Task: estimate the ML-r²SCAN with hybrid band edges result for an amorphous Zr₀.₆Ga₀.₄O₁.₈ gate dielectric on Si (remark: a learned potential made the glass; this method failed a lab check).
Answer: conduction band offset Ec(Zr₀.₆Ga₀.₄O₁.₈) − Ec(Si) 0.95 eV